Calculated results with some random noise added

## alpha-quartz SiO2 (P3221), Al on Si's site next to Sn on Si's site
approximate HSE06 results
complex binding energy for total charge +1: 0.17 eV

## wurtzite GaN (P63mc), substitutional indium on the gallium sublattice beside arsenic substituting for nitrogen
approximate HSE06 results
E_B (neutral): -0.71 eV

## monoclinic HfO2, complex of Al on the Hf sublattice and Sr substituting for Hf at nearest-neighbour separation
approximate HSE06 results
remark: the host may rearrange around Al_Hf–Sr_Hf(0); the host may rearrange around Sr_Hf(0)
pair binding energy at total charge 0: 1.71 eV

## Hf0.5Zr0.5O2 in hafnia's polar orthorhombic form, with Hf and Zr in alternate (001) planes, Sc at a site normally held by Hf paired with La on the Hf sublattice at nearest-neighbour distance
approximate HSE06 results
remark: the host may rearrange around La_Hf–Sc_Hf(+1); the host may rearrange around La_Hf(+1)
energy released by the reaction La_Hf(+1) + Sc_Hf(0) → La_Hf–Sc_Hf(+1): 1 eV

## 4H-SiC, Cl on the C sublattice and one P atom in place of a host Si atom side by side
approximate HSE06 results
binding energy (positive if they attract) (between neutral defects): 2.19 eV

## InGaZnO4 (P2/m), interstitial N diffusion, ordered crystalline, charge +3
approximate HSE06 results
migration energy (along [0 1 0]): 1.63 eV

## bixbyite In2O3, Sn in place of one In atom beside Mg on the In site
approximate HSE06 results
(+1/0) level measured from the valence band maximum: 0.7 eV

## wurtzite ZnO, Li_Zn substitutional defect immediately neighbouring S on the O sublattice
approximate HSE06 results
remark: a level of Li_Zn(0) may be missing; Li_Zn probably holds its hole too weakly here
binding energy of the neutral pair: 0.56 eV

## Al2O3, mobile interstitial Mn, q = +1, corundum
approximate r2SCAN results
remark: At the highest saddle the closed shell isn't the lowest electronic state; If the spin changes on the way, to 4 unpaired electrons, the barrier in r2SCAN could be as low as 2.69 eV; If the spin changes on the way, to 4 unpaired electrons, the barrier in HSE06 could be as low as 2.47 eV; If the spin changes on the way, to 2 unpaired electrons, the barrier in r2SCAN in the smaller cell could be as low as 3.43 eV
long-range migration barrier (within the (0 0 1) plane): 4.56 eV

## monoclinic ZrO2 (P21/c), 1NN complex of the Mg_Zr substitutional defect with one Si atom in place of a host Zr atom
approximate HSE06 results
binding energy of the pair in charge state -2: 0.44 eV

## rhombohedral LiTaO3, Hf interstitial [+4]
approximate r2SCAN results
rate-limiting migration barrier (within the (0 0 1) plane): 4.64 eV

## c-Si, Ni at an interstitial site adjacent to substitutional S on the Si site
approximate HSE06 results
remark: S_Si–Ni_i(-1) has rearranged away from the named sites
charge-conserving binding energy for S_Si(0) + Ni_i(0) + e⁻ → S_Si–Ni_i(-1): 0.38 eV

## anatase (TiO2), complex of aluminum substituting for titanium and nitrogen at an oxygen site
approximate HSE06 results
remark: the host may rearrange around Al_Ti–N_O(0)
neutral complex dissociation energy: 1.1 eV

## beta-Ga2O3 (C2/m), N substituting for O paired with Cl on the O sublattice at nearest-neighbour distance
approximate HSE06 results
ε(+1/0) measured down from the conduction band edge: 2.56 eV

## wurtzite AlN, Ca_Al-Ca_Al complex
approximate HSE06 results
complex binding energy for total charge +2: -0.18 eV

## Ge-I, N_Ge-Sb_Ge pair
approximate HSE06 results
binding energy of the neutral pair: 1.69 eV

## β-Si3N4, single C atom replacing N and Ge substituting for Si side by side
approximate HSE06 results
reaction energy gain for C_N(0) + Ge_Si(0) → C_N–Ge_Si(0): -0.15 eV

## zinc-blende GaAs, Cu atom occupying a Ga site next to substitutional Ga on the As sublattice
approximate HSE06 results
remark: Cu_Ga–Ga_As(+2) can rearrange into a lower defect; Cu_Ga–Ga_As can rearrange into a lower defect
ε(+2/0) measured down from the conduction band edge: 1.21 eV